Within ML-r2SCAN, Sc2CrAlC (#123) is found to have a width of hyperbolic range of 0.00 eV.

Within ML-r2SCAN, Hf4ZrIn2Pd3 (#65) is found to have a width of hyperbolic range of 0.00 eV.

Within ML-r2SCAN, La7MnIn5Fe3 (#160) is found to have a width of hyperbolic range of 0.00 eV.

Within ML-r2SCAN, Nb5Cr4Ru (P4/mmm) is found to have a width of hyperbolic range of 0.00 eV.

Within ML-r2SCAN, La3Ga3PtAu2 (#189) is found to have a width of hyperbolic range of 0.00 eV.

Within ML-r2SCAN, SrAgSc6 (Cmmm) is found to have a width of hyperbolic range of 0.00 eV.

Within ML-r2SCAN, Tb5Ni2Ge (#140) is found to have a width of hyperbolic range of 0.00 eV.

Ca2AuRh3Ga4 (P3m1) was studied in ML-r2SCAN, where its width of hyperbolic range equals 0.00 eV.

Within ML-r2SCAN, Au8In2Sn (C2/m) is found to have a width of hyperbolic range of 0.00 eV.

Within ML-r2SCAN, CaRh2BAl (#129) is found to have a width of hyperbolic range of 0.00 eV.

Within ML-r2SCAN, VPd15In4 (#123) is found to have a width of hyperbolic range of 0.00 eV.

Within ML-r2SCAN, Pt9Cu3Co5 (P-62m) is found to have a width of hyperbolic range of 0.00 eV.

Within ML-r2SCAN, BaPd3Si5 (#164) is found to have a width of hyperbolic range of 0.00 eV.

Within ML-r2SCAN, LaAlGa4Fe6Rh2 (#99) is found to have a width of hyperbolic range of 0.00 eV.

TaReSi (Pnma) was studied in ML-r2SCAN, where its width of hyperbolic range equals 0.00 eV.

Within ML-r2SCAN, Sr2CuAu7 (#115) is found to have a width of hyperbolic range of 0.00 eV.

Zr5Ga2C3 (#166) was studied in ML-r2SCAN, where its width of hyperbolic range equals 0.00 eV.

LaMg5Sb2 (Immm) was studied in ML-r2SCAN, where its width of hyperbolic range equals 0.00 eV.

Within ML-r2SCAN, Ca5ZnGa4 (#123) is found to have a width of hyperbolic range of 0.00 eV.

Within ML-r2SCAN, La2AgZn5 (#63) is found to have a width of hyperbolic range of 0.00 eV.

Al5Ag11Pd2Au (#12) was studied in ML-r2SCAN, where its width of hyperbolic range equals 0.00 eV.

AcMnN2 (Cmce) was studied in ML-r2SCAN, where its width of hyperbolic range equals 0.05 eV.

CaGaB (#63) was studied in ML-r2SCAN, where its width of hyperbolic range equals 0.17 eV.

Within ML-r2SCAN, La4RhPd (#124) is found to have a width of hyperbolic range of 0.00 eV.